However they are worded, all statements below give machine-learned estimates of the named method's results, not calculations or measurements. Some random noise has been added.

The value we adopt for the estimated HSE06 interstitial-to-cluster binding energy of the Cu interstitial held at a single Sb2V defect in Si (Fd-3m) (remark: all defects neutral) is about 3.48 eV.
Question: For a vacancy decorated with three B on adjacent substitutional sites in silicon with the Pd interstitial attached, what is the interstitial detachment energy (cost of moving the added interstitial far from the cluster, all species neutral) in estimated HSE06? Answer: 3.51 eV.
For a system consisting of vanadium at an interstitial site added to a monovacancy with four Be substituted in its first shell in germanium, the estimated HSE06 neutral-interstitial binding energy is 2.2 eV.
For the 1NN complex of the Al interstitial with N at a site normally held by Si in Si, we find the estimated HSE06 defect-pair binding energy (all species neutral, positive for attraction) to be 3.3 eV.
Using estimated HSE06, we find that the complex binding energy (sum of the two neutral formation energies minus that of the neutral pair) for the Sb-on-Ge substitution next to interstitial Pd in SiGe is 0.5 eV.
Using estimated HSE06, we find that the pair binding energy (neutral charge states, negative if unbound) for a single N atom replacing Ge with an interstitial Zr atom as its nearest neighbour in SiGe is 2.6 eV.
Note on a single P atom replacing Ge and Sc at an interstitial site on neighbouring sites in SiGe: pair binding energy (energy of the isolated neutral defects minus that of the neutral pair) with estimated HSE06 is about 0.8 eV.
For an extra Ti atom between lattice sites held at the dopant-decorated vacancy Sb2V in silicon (remark: all defects neutral), the estimated HSE06 binding energy of the added interstitial is about 2.5 eV.
For one Ni atom in an interstitial position added to a cluster of one As substituted next to a vacancy in Ge, we find the estimated HSE06 sequential binding energy (energy with which the preformed neutral cluster holds one further neutral interstitial) to be 3.4 eV.
The predicted pair dissociation energy (energy needed to split the neutral pair into isolated neutral defects) for the nearest-neighbour configuration of Pt occupying one Ge site and Cd on a host lattice site in Ge, using estimated HSE06, is about 0.39 eV.
Evaluating the defect-pair binding energy (all species neutral, positive for attraction) for SiGe, ordered as zinc blende (the real alloy is random) with interstitial Ag sitting right next to substitutional Ni on the Ge site with estimated HSE06 gives 1.4 eV.
Our estimated HSE06 estimate of the interstitial binding energy (relative to the existing neutral cluster and a distant neutral interstitial, positive if bound) for the complex formed when Zn at an interstitial site joins the In2V cluster in silicon is 3.4 eV.
The table lists the estimated HSE06 interstitial trapping energy (energy before capture minus energy after, neutral charge states throughout) for the P3V cluster in Si with the Co_i defect attached as 3.3 eV.
